Values estimated by a neural network for known or invented materials (not simulated directly).

ML-r2SCAN+rVV10 run on La4SiP2 in Cmcm finished: hydrostatic bulk modulus = 60 GPa
ML-r²SCAN run on Zr5ZnGe3 in P6_3/mcm finished: Debye temperature = 413 K
ML-r2SCAN+SOC run on AlIn4GaBi2S12 in P-1 finished: r2SCAN gap with the coupling = 1.88 eV
ML-r²SCAN run on Sr2InBiO6 in P21/c finished: hydrostatic bulk modulus = 135 GPa